# Machine-learning estimates (not calculations)

crystal	space group	system	method	remark	result
rhombohedral MgGeTe2	#166	(10-14) facet	ML-r2SCAN+rVV10	-	ionization potential 4.5 eV
amorphous Al47Zr44Nb9 oxide	-	-	ML-r2SCAN+rVV10	a learned potential made the glass	Young's modulus E 140 GPa
hexagonal CaAg5	#191	-	ML-r2SCAN	-	direction-averaged coefficient of linear thermal expansion (CLTE) at room temperature 19 10⁻⁶/K
Sr3Li6Si2SnSe12	I222	-	ML-r2SCAN and r2SCAN+rVV10	-	static dielectric constant ε_0 11